# Machine-learning estimates for real and hypothetical materials

crystal & symmetry & theory & shear modulus [GPa] \\
\hline
orthorhombic La$_{3}$FeSi$_{2}$In$_{2}$Sn & No. 38 & ML-DFT (r2SCAN) & 40.9 \\
Y6P4Ir2S6O17 & C2/m & ML-r²SCAN+D4 & 49 \\